## Zn4HgTe4S (space group Imm2), v_Zn defect, optimal growth conditions for forming the defect
ML-r2SCAN+rVV10 with HSE06 band edges results
remark: further charges may be stable
E_form (E_F at midgap): 0.6 eV